At the ML-r2SCAN+rVV10 level, amorphous P21.9Ga5.6La3.8O68.8 (remark: a learned potential made the glass) shows a density of 3.2 g/cm³.
At the ML-r2SCAN+rVV10 level, amorphous Ti–La–Sc–O–N (27.1 at.% Ti, 9.7 at.% La, 3.6 at.% Sc, 29.7 at.% O and 29.7 at.% N) (remark: a learned potential made the glass) shows a density of 4.8 g/cm³.
According to ML-r2SCAN+rVV10, amorphous Si39Sr34N27 oxide (remark: a learned potential made the glass) has a density of 3.6 g/cm³.
According to ML-r2SCAN+rVV10, amorphous Zr–B–O–N (31.7 at.% Zr, 6.5 at.% B, 38.9 at.% O and 22.9 at.% N) (remark: a learned potential made the glass) has a density of 5.2 g/cm³.
According to ML-r2SCAN meta-GGA, amorphous FeP (atomic ratio Fe:P = 71:29) (remark: a learned potential made the glass) has a density of 6.9 g/cm³.
At the ML-r2SCAN+rVV10 level, amorphous InGeAsTe (atomic ratio In:Ge:As:Te = 25:9:12:54) (remark: a learned potential made the glass) shows a density of 5.6 g/cm³.
According to ML-r2SCAN+rVV10, amorphous Hf–Mg–Al–O–N (24.8 at.% Hf, 10.3 at.% Mg, 7.7 at.% Al, 28.6 at.% O and 28.6 at.% N) (remark: a learned potential made the glass) has a density of 7.7 g/cm³.
At the ML-r2SCAN+rVV10 level, amorphous Te17.3Zr8.8Nb5.2Bi1.3O67.3 (remark: a learned potential made the glass) shows a density of 5.3 g/cm³.
At the ML-r2SCAN meta-GGA level, amorphous WCoB (atomic ratio W:Co:B = 57:19:24) (remark: a learned potential made the glass) shows a density of 15.7 g/cm³.
At the ML-r2SCAN+rVV10 level, amorphous In24.9Zn16.3Sn1.7O57.1 (remark: a learned potential made the glass) shows a density of 6.5 g/cm³.
At the ML-r2SCAN+rVV10 level, amorphous AsSbTe (atomic ratio As:Sb:Te = 62:4:34) (remark: a learned potential made the glass) shows a density of 5.3 g/cm³.
According to ML-r2SCAN+rVV10, amorphous Ta16.1Sr11Si7.2O65.7 (remark: a learned potential made the glass) has a density of 5.9 g/cm³.
At the ML-r2SCAN+rVV10 level, amorphous Ta79Ni21 oxide (remark: a learned potential made the glass) shows a density of 7.5 g/cm³.
According to ML-r2SCAN+rVV10, amorphous Ta21.1La10.4O68.5 (remark: a learned potential made the glass) has a density of 7.4 g/cm³.
At the ML-r2SCAN+rVV10 level, amorphous Se72Zr14Sn14 oxide (remark: a learned potential made the glass) shows a density of 4.5 g/cm³.
According to ML-r2SCAN+rVV10, amorphous Sn78Hf22 oxide (remark: a learned potential made the glass) has a density of 7.2 g/cm³.